These calculated values have been blurred a little, so none is exact

* zinc-blende GaAs, O replacing an As atom beside Ga at an As site: approximate HSE06 (remark: the host may rearrange around O_As(-1)) binding energy (positive if they attract) (Fermi level at the conduction band's bottom) 0.23 eV
* bixbyite Y2O3, nearest-neighbour configuration of the F-on-O substitution and interstitial O: approximate HSE06 (remark: F_O–O_i(-1) has rearranged away from the named sites) equilibrium binding energy at the conduction band's bottom 0.08 eV
* bixbyite In2O3 (Ia-3), complex of Si on the In sublattice and F on the O sublattice at nearest-neighbour separation: approximate HSE06 binding energy of the neutral pair 0.49 eV
* alpha-quartz SiO2 (P3221), nearest-neighbour pair of the H_i defect and a single S atom replacing O: approximate HSE06 (remark: the host may rearrange around S_O–H_i(+2); S_O(+2) may not be converged; the host may rearrange around S_O(+2)) binding energy at E_F = the valence band's top -1.03 eV
* wurtzite ZnO, nearest-neighbor pair of a Zn atom at an interstitial site and a Cu_Zn substitution: approximate HSE06 (remark: Cu_Zn–Zn_i(+2) has rearranged away from the named sites) association energy for Cu_Zn(0) + Zn_i(+2) → Cu_Zn–Zn_i(+2) 0.44 eV
* InGaZnO4 (P2/m), Zn vacancy next to a single Li atom replacing Zn, an ordered alloy: approximate HSE06 (remark: the host may rearrange around Li_Zn–v_Zn(0); the host may rearrange around v_Zn(0)) neutral-state association energy 1.05 eV
* silicon, Bi atom occupying a Si site paired with interstitial Ni: approximate HSE06 Fermi-level-dependent binding energy at the valence band's top -0.15 eV
* alpha-Al2O3 (R-3c), nearest-neighbour pair of one Y atom in place of a host Al atom and C substituting for Al: approximate HSE06 charge-conserving binding energy for C_Al(-1) + Y_Al(0) → C_Al–Y_Al(-1) 0.4 eV
* Hf0.5Zr0.5O2 in hafnia's polar orthorhombic form, with Hf and Zr in alternate (001) planes, vacant Zr site paired with the Ta-on-Hf substitution at nearest-neighbour distance: approximate HSE06 (remark: Ta_Hf–v_Zr can rearrange into a lower defect; v_Zr can rearrange into a lower defect) binding energy (positive if they attract) (Ta_Hf(0) + v_Zr(-4) → Ta_Hf–v_Zr(-4)) 0.24 eV
* Si2N2O (Cmc21), single F atom replacing O and P occupying one Si site on neighbouring sites: approximate HSE06 energy gain upon F_O(-1) + P_Si(+1) → F_O–P_Si(0) 2.21 eV
* wurtzite GaN (P63mc), C on N's site next to Sn on Ga's site: approximate HSE06 (remark: the host may rearrange around C_N(+3)) binding energy with the Fermi level at the valence band's top -0.11 eV
* h-BN (P63/mmc), Al on B's site next to a vacancy of B: approximate HSE06 (remark: Al_B–v_B(-3) has rearranged away from the named sites; Al_B–v_B(-3) may not be converged; v_B(-3) may not be converged; v_B can rearrange into a lower defect) pair binding energy at total charge -3 1.94 eV
* bulk 2H-MoS2, substitutional C on the S site next to the Cl-on-S substitution: approximate HSE06 pair binding energy at total charge -1 0.99 eV
* monoclinic ZrO2 (P21/c), C_O-N_O pair: approximate HSE06 (remark: a level of C_O–N_O may be missing) complex binding energy for total charge +2 2.62 eV
* 2H-AlN, substitutional Zn on the Al site and a single Be atom replacing Al on neighbouring sites: approximate HSE06 binding energy of the complex formed via Be_Al(0) + Zn_Al(+1) → Be_Al–Zn_Al(+1) 0.14 eV
* zinc-blende SiGe, complex of gallium in place of one silicon atom and a hydrogen interstitial, an ordered alloy: approximate HSE06 binding energy for all-neutral constituents 1.87 eV
* 4H-SiC, Ge on Si's site next to Mg on Si's site: approximate HSE06 binding energy (positive if they attract) (between neutral defects) -0.23 eV
* o-HfO2 (Pca21), C occupying one O site paired with a single C atom replacing O at nearest-neighbour distance: approximate HSE06 (remark: a level of C_O–C_O may be missing) binding energy of the pair in charge state -2 2.75 eV
* cubic InP (F-43m), Be atom occupying an In site next to O replacing a P atom: approximate HSE06 reaction energy gain for Be_In(-1) + O_P(+1) → Be_In–O_P(0) 0.79 eV
* β-Ga2O3, first-neighbour pair formed by the C-on-O substitution and the Be_Ga substitutional defect: approximate HSE06 binding energy (attraction positive) for Be_Ga(-1) + C_O(+4) → Be_Ga–C_O(+3) 1.9 eV
* cubic Sc2O3 (Ia-3), F in place of one O atom paired with a Si atom occupying a Sc site: approximate HSE06 pair binding energy at total charge -2 1.11 eV
* zircon, ZrSiO4, vacancy on the O site paired with the Si vacancy: approximate HSE06 (remark: v_O–v_Si can rearrange into a lower defect; v_Si(0) can rearrange into a lower defect; the host may rearrange around v_Si(0); v_Si can rearrange into a lower defect) charge-neutral pair binding energy 5.53 eV
* hexagonal La2O3, V_O-V_O complex: approximate HSE06 (remark: v_O–v_O(+4) may not be converged) energy lowering upon pairing, v_O(+2) + v_O(+2) → v_O–v_O(+4) -1 eV
* diamond-cubic Ge, Ga replacing a Ge atom next to N in place of one Ge atom: approximate HSE06 binding energy evaluated at the valence band's top 1.2 eV
* 2H-WS2, N on the S sublattice immediately neighbouring Re at a site normally held by W: approximate HSE06 (remark: the donor level of Re_W is probably too deep) binding energy (positive if they attract) (between neutral defects) 1.18 eV
* bulk 2H-WSe2, Mo on W's site next to N on Se's site: approximate HSE06 association energy for Mo_W(0) + N_Se(0) → Mo_W–N_Se(0) -0.19 eV
* quartz-type GeO2, vacant germanium site paired with a vacant oxygen site: approximate HSE06 (remark: the host may rearrange around v_Ge–v_O(0); v_Ge–v_O(0) may not be converged; v_Ge–v_O can rearrange into a lower defect; v_Ge can rearrange into a lower defect) charge-neutral pair binding energy 3.44 eV
* rhombohedral LaAlO3, first-neighbour pair formed by one Mg atom in place of a host Al atom and Mg at a site normally held by Al: approximate HSE06 (remark: the host may rearrange around Mg_Al–Mg_Al(0)) E_B (neutral) 0.24 eV
* zinc-blende ZnTe, P on Te's site next to a vacancy of Te: approximate HSE06 (remark: the host may rearrange around P_Te–v_Te(-1); P_Te–v_Te can rearrange into a lower defect; v_Te can rearrange into a lower defect) fixed-charge binding energy (q = -1) 0.45 eV
* α-CaF2, nearest-neighbour configuration of an extra H atom between lattice sites and La substituting for Ca: approximate HSE06 (remark: the host may rearrange around La_Ca–H_i(-2); the host may rearrange around La_Ca(-1)) binding energy (positive if they attract) (La_Ca(-1) + H_i(-1) → La_Ca–H_i(-2)) 0.06 eV
* rock-salt MgO, B_Mg-N_O pair: approximate HSE06 (remark: B_Mg–N_O(+4) has rearranged away from the named sites; B_Mg–N_O(+4) may not be converged; N_O(+4) may not be converged) binding energy (positive if they attract) (Fermi level at the valence band's top) 3.24 eV
* rutile SnO2, Al on Sn's site next to Ta on Sn's site: approximate HSE06 binding energy for all-neutral constituents 2.24 eV